Machine-learning estimates, not calculations

{"compound": "rhombohedral LaCuO3 (10-14) grown on cubic Co2MnGe (110)", "method": "ML-estimated r²SCAN+rVV10", "work of interfacial separation [J/m²]": 3.24}
{"compound": "Sr (001)/Y2Si2O7 (111) (thortveitite type)", "method": "ML-estimated r²SCAN+rVV10", "remark": "this method failed a lab check: a work of adhesion's change between two substrates", "work of separation (WoS) [J/m²]": 0.88}